Values estimated by a neural network for real and hypothetical materials (not calculations):

- LaPd4GaO2 (R-3m, no. 166): ML-DFT (r2SCAN) plasma frequency 2.79 eV
- CaTa3N4 (P6_3/mmc, no. 194): ML-DFT (r2SCAN) plasma frequency 3.53 eV
- Bi2NiCu3O8 (P-1): ML-r2SCAN+U plasma frequency 1.01 eV
- SrSnGe (Imm2, no. 44): ML-DFT (r2SCAN) plasma frequency 2.54 eV